# Values estimated by a neural network for known or invented materials

## Sc5Bi3Pd12Au2 (Pm, No. 6)
ML-r2SCAN+rVV10 results
estimated E_g: 0.00 eV

## K2CdHgAs6 (F222, No. 22)
ML-DFT-HSE06 results
formation energy from the elements: -0.28 eV per atom

## Nb3Au on BAs(001)
ML-r2SCAN with HSE06 band edges results
remark: this method failed a lab check
n-type Schottky barrier height: 1.12 eV

## Mg6Ag3Ga (P21/m)
ML-DFT-r2SCAN results
ω_p: 5.32 eV

## amorphous SiO2–MgO–Al2O3 (64.5 mol% SiO2, 26.2 mol% MgO, 9.3 mol% Al2O3)
an ML model of a learned potential results
mass density (ρ): 2.45 g/cm^3

## ordered MoSe1.25S0.75 (R3m, No. 160)
ML-DFT-r2SCAN results
electronic dielectric constant: 12.7

## Ba2Ag3Ga5 (Ibam, No. 72)
ML-DFT-r2SCAN results
resistivity ρ at 300 K: 54 micro-ohm cm

## 1L-BiOI/AuAl2(111)
ML-r2SCAN+rVV10 results
W_ad (unrelaxed): 0.34 J m-2

## Fm-3m Fe3Al(111) on Pm-3m ScPt3(110)
ML-r2SCAN+rVV10 results
remark: this method failed a lab check
ideal work of separation: 5.08 J m-2

## Na3PaGe2Te6 (C2/m, No. 12)
ML-r2SCAN+rVV10 results
estimated E_g: 1.04 eV

## Gd6Pb3Se12S2 (Cc, No. 9)
ML-DFT-r2SCAN results
remark: without LO-TO splitting
maximum zone-center phonon frequency (no LO-TO splitting): 265 cm-1

## amorphous Ge34Te66 (at.%)
ML-r2SCAN with HSE06's shift results
remark: a learned potential made the glass; this method failed a lab check
estimated Tauc-plot optical bandgap: 0.44 eV

## Bi2Sb2SSe5 (P2_1/m, No. 11), (111) surface plane
ML-r2SCAN+rVV10 results
surface energy γ: 0.32 J m-2

## amorphous Si64W36 oxide
ML-DFT-r2SCAN results
remark: a learned potential made the glass
ε(0): 5.68

## Ba6LiCa6Mn3Cu10O25 (P2_1/c, No. 14)
ML-DFT-r2SCAN results
estimated E_g: 0.56 eV

## InSiAs (Imm2, No. 44), H interstitial
an ML model of the study of a defect (r2SCAN+rVV10, against HSE06's band edges) results
remark: further charges may be stable
defect formation enthalpy at mid-gap E_F under the growth conditions most favourable to the defect: 1.59 eV

## Ag3AuZn3 (R-3m, No. 166), (0001) surface plane
an ML model of the study of adsorption in HSE06+D4 (starting from r2SCAN's structures) results
HSE06-D4 adsorption energy of CH3: 0.98 eV

## CaAuSn (P6_3mc, No. 186), (10-10) surface plane
ML-DFT-r2SCAN results
workfunction: 2.91 eV

## BaWO3F2 (Pmn2_1, No. 31)
ML-DFT-HSE06 results
low-frequency dielectric constant: 15.5

## Ta3Fe on amorphous SiO2
ML-DFT-r2SCAN results
remark: a learned potential made the glass
W_sep (unrelaxed): 2.41 J m-2

## SrCr2S4 (P2_1/m, No. 11)
ML-DFT-r2SCAN results
bulk modulus K: 65 GPa

## LaY3Tl6Si8Rh3 (R3m, No. 160)
ML-r2SCAN+rVV10, from the Fermi surface results
mean intraband plasma frequency: 3.03 eV

## 1L-PtTe2/Sc(10-10)
ML-r2SCAN+rVV10 results
W_ad (unrelaxed): 3.46 J m-2

## AgInMn4Te8 (F-43m, No. 216), (In_Ag + Ag_In) defect complex, charge: 0
ML-r2SCAN+rVV10 results
close anti-site pair energy: 0.18 eV

## Pt alloyed with Au (T = 900 K)
ML-DFT-r2SCAN results
segregation free energy at grain boundaries (ΔF_seg): -0.14 eV

## I4_122 CdAs2(110)/C2/c BiVO4(110)
ML-r2SCAN+rVV10 with HSE06 band edges results
E_v(CdAs2) - E_v(BiVO4): 2.31 eV

## MgGe3O4 (Cmmm), (021) surface
ML-DFT-r2SCAN results
surface energy γ: 0.22 J m-2

## Mn2Cr3Mo3O13F6 (P-1)
ML-r2SCAN+U results
remark: without LO-TO splitting
maximum zone-center phonon frequency (no LO-TO splitting): 889 cm-1

## amorphous SrO–ZrO2 (69 mol% SrO, 31 mol% ZrO2)
ML-r2SCAN+rVV10 results
remark: a learned potential made the glass
mass density (ρ): 4.66 g/cm^3

## 1L-PbI2/Cr(110)
ML-r2SCAN+rVV10 with HSE06 band edges results
remark: this method failed a lab check
n-type Schottky barrier height: 1.04 eV

## amorphous ZrO2–Al2O3–HfO2 (50.9 mol% ZrO2, 18.3 mol% Al2O3, 30.8 mol% HfO2)
ML-r2SCAN with HSE06's shift results
remark: a learned potential made the glass; this method failed a lab check
estimated Tauc-plot optical bandgap: 5.32 eV

## GaAs/In0.6875Ga0.3125As0.6875P0.3125 heterojunction, coherently strained to (001)-oriented InP
ML-HSE06 + SOC results
remark: this method failed a lab check
E_v(GaAs) - E_v(In0.6875Ga0.3125As0.6875P0.3125): 0.26 eV